{"compound": "Al1 P2 S7 Tl1", "space_group": "R3m", "system": "nitrogen on the sulfur site", "method": "ML-DD-RSH-CAM", "remark": "further charges may be stable", "(0/1−) defect level above the top of the valence band [eV]": 1.10}
{"compound": "Ca1 I1 O6 Tl1", "space_group": "P-31c", "method": "ML-DFT (r2SCAN)", "formation enthalpy [eV/atom]": -1.23}
{"compound": "In1 N3 Y4", "space_group": "P63/mmc", "method": "ML-r2SCAN+rVV10", "plasma frequency ω_p [eV]": 3.60}
{"compound": "Ge(110) contacted by Nb3Ir", "method": "ML-r2SCAN with HSE06 band edges", "remark": "this method failed a lab check", "n-type Schottky barrier [eV]": 0.53}
{"compound": "Br1 N3 Na1 P1 Ti1", "space_group": "Cc", "method": "ML-r2SCAN+rVV10", "shear modulus μ [GPa]": 36.9}
{"compound": "SrSn2HgCl8", "space_group": "Pmmm", "method": "ML-DFT (r2SCAN)", "electron effective mass [m0]": 0.69}
{"compound": "La2O3–Ga2O3 glass (62 mol% La2O3, 38 mol% Ga2O3)", "method": "ML-r2SCAN+rVV10", "remark": "a learned potential made the glass", "mass per unit volume [g cm⁻³]": 5.88}
{"compound": "LaAlO3(0001) (R-3c)/AlGaAs2(100) (P-4m2) [zincblende (110)] heterostructure", "method": "ML-r2SCAN+rVV10 with HSE06 band edges", "ΔE_v (LaAlO3 relative to AlGaAs2) [eV]": -4.01}
{"compound": "In2 Ni4 Sr3", "space_group": "C2/m", "method": "ML-DFT (r2SCAN)", "predicted VBM–CBM gap [eV]": 0.00}
{"compound": "Co2 O6 Ra1 Si1", "space_group": "R-3c", "method": "ML-DFT (r2SCAN)", "valence-band hole effective mass [m0]": 5.1}
{"compound": "As1 La2 P2 Pt6", "space_group": "P4/mmm", "method": "ML-DFT (r2SCAN)", "formation enthalpy [eV/atom]": -0.98}
{"compound": "Ge2Cu7(AsO4)6", "space_group": "P-1", "method": "ML-DFT (r2SCAN)", "valence-band hole effective mass [m0]": 13.6}
{"compound": "BaMnAs", "space_group": "P4/nmm", "system": "(001) surface", "method": "ML-DFT (r2SCAN)", "surface energy γ [J m-2]": 0.22}
{"compound": "Fe1 Te1 Th1", "space_group": "F-43m", "method": "ML-rev-vdW-DF2", "formation enthalpy [eV/atom]": -0.45}
{"compound": "Ac1 As1 O2 Zr1", "space_group": "Cmcm", "method": "ML-DFT (r2SCAN)", "shear modulus μ [GPa]": 67}
{"compound": "Si0.64Ti0.21Sr0.15O1.66N0.13 glass", "method": "ML-hybrid DFT (HSE06)", "remark": "a learned potential made the glass", "predicted energy gap including band tails [eV]": 3.96}